{"formula": "MoNa3F6", "sg": "#14", "case": "300 K", "xc": "ML-r²SCAN", "κ_lat without phonon-isotope scattering [W/(m·K)]": 1.12}
{"formula": "AlGeSe3", "sg": "#148", "case": "temperature: 300", "xc": "ML-r²SCAN+D4", "average lattice thermal conductivity κL at 300 K without isotope scattering (Boltzmann transport equation, r2SCAN) [W/(m·K)]": 6.9}
{"formula": "LiTlIn2Te4", "sg": "I-4", "case": "at 300 K", "xc": "ML-r²SCAN+rVV10", "κ_lat without phonon-isotope scattering [W/(m·K)]": 0.49}
{"formula": "ordered Cd0.2Zn0.8Se", "sg": "#82", "xc": "ML-r²SCAN", "average lattice thermal conductivity κL at 300 K without isotope scattering (Boltzmann transport equation, r2SCAN) [W/(m·K)]": 8.5}
{"formula": "MnCaBaN2", "sg": "#12", "case": "300 K", "xc": "ML-r²SCAN", "κ_lat without phonon-isotope scattering [W/(m·K)]": 4.2}
{"formula": "barium disulfide (BaS2)", "sg": "#140", "case": "300 K", "xc": "ML-r²SCAN", "κ_lat without phonon-isotope scattering [W/(m·K)]": 3.13}
{"formula": "K2Co(HPO3)2·2H2O", "sg": "#12", "case": "300 K", "xc": "ML-r²SCAN+U", "κ_lat without phonon-isotope scattering [W/(m·K)]": 1.17}
{"formula": "KAgPuS3", "sg": "Cmcm", "case": "temperature: 300", "xc": "ML-r²SCAN", "average lattice thermal conductivity κL at 300 K without isotope scattering (Boltzmann transport equation, r2SCAN) [W/(m·K)]": 1.56}
{"formula": "Ba2YErO5", "sg": "Cmc21", "case": "at 300 K", "xc": "ML-r²SCAN", "κ_lat without phonon-isotope scattering [W/(m·K)]": 3.18}
{"formula": "Ga2Li2Se3S", "sg": "#5", "case": "300 K", "xc": "ML-r²SCAN", "κ_lat without phonon-isotope scattering [W/(m·K)]": 8.7}
{"formula": "CrAlS3", "sg": "#36", "case": "300 K", "xc": "ML-r²SCAN+rVV10", "κ_lat without phonon-isotope scattering [W/(m·K)]": 22.4}
{"formula": "Cs4ZnSnSb2S2", "sg": "Pccm", "case": "temperature: 300", "xc": "ML-r²SCAN", "average lattice thermal conductivity κL at 300 K without isotope scattering (Boltzmann transport equation, r2SCAN) [W/(m·K)]": 0.59}
{"formula": "Y2ZnSe4", "sg": "#132", "xc": "ML-r²SCAN", "average lattice thermal conductivity κL at 300 K without isotope scattering (Boltzmann transport equation, r2SCAN) [W/(m·K)]": 3.9}
{"formula": "CdRb2GeSe4", "sg": "#19", "case": "temperature: 300", "xc": "ML-r²SCAN+rVV10", "average lattice thermal conductivity κL at 300 K without isotope scattering (Boltzmann transport equation, r2SCAN) [W/(m·K)]": 0.48}
{"formula": "tetragonal dizinc titanate", "case": "300 K", "xc": "ML-r²SCAN", "κ_lat without phonon-isotope scattering [W/(m·K)]": 5.4}
{"formula": "RbSb", "sg": "Pbca", "xc": "ML-r²SCAN+rVV10", "average lattice thermal conductivity κL at 300 K without isotope scattering (Boltzmann transport equation, r2SCAN) [W/(m·K)]": 0.43}